Machine-learning estimates, not calculations

Calculations on the Sc₂O₂S(0001)/LaP(100) interface with ML-r²SCAN+rVV10 yield a work of separation W_sep of 0.73 J m-2. Calculations on the Hf₂Si(101)/CuGaSe₂(110) interface with ML-r²SCAN+rVV10 (remark: this method failed a lab check: work of separation) yield a work of separation W_sep of 1.89 J m-2. With ML-r²SCAN+rVV10, we obtain for the LaRu₂(100)/Ba₂NF(101̄4) interface (remark: this method failed a lab check: work of separation) a work of separation W_sep of 1.77 J m-2. Calculations on Pnma Ir3Si4(100) on R-3m LiPb(10-11) with ML-r²SCAN+rVV10 yield a work of separation W_sep of 1.99 J m-2. Calculations on the YSb(100)/Cu₂HgSiTe₄(001) interface with ML-r²SCAN+rVV10 (remark: this method failed a lab check: work of separation) yield a work of separation W_sep of 1.04 J m-2. Calculations on the Li(110)/Y₂C(0001) interface with ML-r²SCAN+rVV10 yield a work of separation W_sep of 1.26 J m-2. With ML-r²SCAN+rVV10, we obtain for the ZnGa₂Se₄(100)/MgIn₂S₄(100) interface a work of separation W_sep of 0.39 J m-2. With ML-r²SCAN+rVV10, we obtain for the Ni₂In₃(101̄0)/V₆C₅(0001) interface a work of separation W_sep of 3.43 J m-2. With ML-r²SCAN+rVV10, we obtain for Im-3m W(110) on P-3m1 Ag2BaS2(10-11) (remark: this method failed a lab check: work of separation) a work of separation W_sep of 1.68 J m-2. With ML-r²SCAN+rVV10, we obtain for the Ir₃Ge₇(100)/UO₃(100) interface (remark: this method failed a lab check: work of separation) a work of separation W_sep of 1.27 J m-2. With ML-r²SCAN+rVV10, we obtain for the RuAl(111)/Ta₂C(0001) interface a work of separation W_sep of 5.38 J m-2. With ML-r²SCAN+rVV10, we obtain for the Ir₃Si₄(100)/YRh₂(100) interface a work of separation W_sep of 4.14 J m-2.